Machine-learning estimates, not calculations

| formula | theory | remark | ideal work of separation [J/m²] |
|---|---|---|---|
| Cmc21 Si2N2O(100) on P3121 AlPO4(10-10) | surrogate r²SCAN+rVV10 | - | 2.38 |
| LaCd (100) [Pm-3m]/Si3Ge (110) [P-4m2] [diamond structure (100)] interface | surrogate r²SCAN+rVV10 | this method failed a lab check: work of separation | 3.17 |
| B13C2 (0001) [R-3m]/bismuth niobate (010) [Pnna] interface | surrogate r²SCAN+rVV10 | this method failed a lab check: work of separation | 1.65 |
| AuSn4 (001) [Ccce]/Ti2Se (010) [Pnnm] interface | surrogate r²SCAN+rVV10 | - | 2.02 |
| palladium monosilicide (111)–thallium (0001) interface | surrogate r²SCAN+rVV10 | this method has passed no lab check, and failed one on pairs that react | 1.38 |
| neodymium oxyselenide (0001) [P-3m1]/RuAl2 (001) [Fddd] interface | surrogate r²SCAN+rVV10 | - | 1.27 |
| molybdenum digermanide (100) [Pnma]/beryllium oxide (10-10) [P6_3mc] interface | surrogate r²SCAN+rVV10 | this method failed a lab check: work of separation | 0.48 |
| P63/mmc Ti(0001) on P4/mmm PdHg(101) | surrogate r²SCAN+rVV10 | - | 3.73 |
| P6/mmm ZrB2(11-20) on Fm-3m ScS(100) | surrogate r²SCAN+rVV10 | - | 2.54 |
| Imm2 Cu2SnTe3(010) on Pnma LaLuO3(001) | surrogate r²SCAN+rVV10 | this method failed a lab check: work of separation | 1.04 |
| RbSmO2 (10-14) [R-3m]/boron nitride (110) [F-43m] interface | surrogate r²SCAN+rVV10 | - | 1.08 |
| YAg (110) [Pm-3m]/rhodium(III) sulfide (010) [Pbcn] interface | surrogate r²SCAN+rVV10 | this method failed a lab check: work of separation | 3.24 |
| YPt3 (100) [Pm-3m]/NbIr3 (111) [Pm-3m] interface | surrogate r²SCAN+rVV10 | - | 4.6 |
| lanthanum oxysulfide (0001) [P-3m1]/molybdenum disulfide (0001) [P6_3/mmc] interface | surrogate r²SCAN+rVV10 | - | 0.45 |
| nickel monosilicide (011) [Pnma]/platinum diselenide (0001) [P-3m1] interface | surrogate r²SCAN+rVV10 | - | 1.01 |
| molybdenum dioxide (001) [P4_2/mnm]/YbIn (100) [Pm-3m] interface | surrogate r²SCAN+rVV10 | - | 2.36 |